Values estimated by a neural network for real and hypothetical materials.

We ran ML-r²SCAN+U+rVV10 on a (11-20)-oriented rhombohedral CrRb$_{3}$F$_{6}$ surface (space group R-3) and found that its surface energy per unit area is 0.4 J m⁻². We ran ML-r²SCAN on a (110)-oriented tetragonal Sn$_{2}$Fe$_{2}$Al$_{5}$TaSr$_{5}$ surface (space group P4/mmm) and found that its E$_{vac}$ − E$_{F}$ is 2.9 eV.